Crystal	Space group	System	Method	Enthalpy of dissolution of the solute from its elemental form [eV]
Bi	R-3m	manganese dissolved at low concentration	ML-r2SCAN+rVV10	1.04